K2LiNbTe4 [Fddd] by ML-DFT (r2SCAN) -> ε∞ (r2SCAN) 5.52
MgNa2S4Sn [Pc, monoclinic] by ML-r²SCAN+rVV10 -> estimated band gap Eg 2.98 eV
H24PbC33O13 [P-1, triclinic], at a temperature of 300 K by ML-DFT (r2SCAN) -> κL (isotopically pure) 1.25 W/m-K
Sc4NiPt5 [C2/m] by ML-DFT (r2SCAN) -> bulk modulus B0 153 GPa
CrGd2O12Y4(0 1 0) [Pna21, orthorhombic], from the bulk band edges by ML-hybrid DFT (HSE06) -> ionisation energy 6.40 eV
tetragonal ZrO2(100) with a Na2PtO2(001) overlayer, coincidence cell 3 by ML-r²SCAN+rVV10 (remark: this method failed a lab check) -> interfacial work of separation 1.29 J/m^2
GeMgZn(11-20) [P63mc, hexagonal] by ML-DFT (r2SCAN) -> E_vac − EF 4.17 eV
CoSe [P63mc, hexagonal], single Co ↔ Se site swap, charge: 0 by ML-r²SCAN+U -> swap energy ΔE_swap for two nearby atoms 6.91 eV
Ba2TmInSe5 [Cmc21] by ML-hybrid DFT (HSE06) (remark: 4f levels left out) -> estimated band gap Eg 2.08 eV
β-Al0.75In0.25GaO3/β-Al1.25Ga0.75O3 heterojunction grown on β-Ga2O3(001) by an ML model of a dielectric-dependent hybrid + SOC (remark: this method failed a lab check) -> valence band offset ΔEv (positive if lower in β-Al1.25Ga0.75O3) 0.16 eV
Na16Ga4GeTe12 [I23] by ML-hybrid DFT (HSE06) -> static k value 12.0
amorphous Si0.55Ca0.45O1.55 by ML-r²SCAN+rVV10 (remark: a learned potential made the glass) -> elastic modulus 71 GPa
AcHgTl [P63/mmc, hexagonal] by ML-r²SCAN+rVV10 -> E_form -0.52 eV/atom
Sr2GaGeAs [P21/m] by ML-DFT (r2SCAN) -> estimated band gap Eg 0.09 eV
Cd(0001) on a ZrO2(210) (polar orthorhombic hafnia type) substrate by ML-r²SCAN+rVV10 with HSE06 band edges -> n-type Schottky barrier height 1.75 eV
AlGaN2(0001) with a Cu overlayer by ML-r²SCAN with HSE06 band edges (remark: this method failed a lab check) -> n-type Schottky barrier height 1.97 eV